Estimates, from a fitted model

Table. ML-estimated phonon thermal conductivity [W/m·K].
CaBe₂Sb₂, 7.5
EuMg₂As₂, 4.92
LuSn0.8Pb0.2Au, 4.82
ordered Sn₀.₈Ge₀.₂Se₀.₇S₀.₃, 0.72
Hf₂Ga₉Ni₃, 2.56
Zn₂GdGaS₅, 2.27
NbB₂Os, 28.8
SrZn0.4Cu1.35P2, 2.53
Fe₀.₈Cr₀.₂As₂, 6.1
RbSnSbTe5 (P21/c), 0.373
Sn₀.₁₅Yb₀.₈₅Zn₂Sb₂ (P3̄m1, No. 164), 1.68
Co12P7Cd2, 4.45
LuKSn (F4̄3m, No. 216), 1.86
Ga₃Hg₈Cu₃In₂Se₁₇, 0.58
Eu₀.₉₆Fe₄Sb₁₁.₈₄P₀.₁, 1.64
S₀.₉₄Ru₄Sb₁₁.₈₈P₀.₂ (Im3̄, No. 204), 1.57
Ga₁₉B₂Ir₉, 2.08
Al₀.₄₇In₀.₅₃CuTe₂, 4.24
Ta₀.₈₁Co₀.₄SbRh₀.₆, 2.57
AuPbTi, 3.36
Nb0.85CoSb0.96As0.04, 4.31
YbBi₂Zn₂, 2.15
Eu0.96Fe4As1.194Sb10.746, 1.64
LuNi₀.₈₇Co₀.₁₃Sb, 3.77